Estimated by a model fitted to DFT

ML-HSE06 hybrid DFT predicts that a P–Mn defect pair (P_O–Mn_Hf) in ferroelectric orthorhombic HfO2 has a pairing energy for Mn_Hf^-2 + P_O^-1 -> (Mn_Hf–P_O)^-3 (energy cost of separating the pair) of 0.11 eV.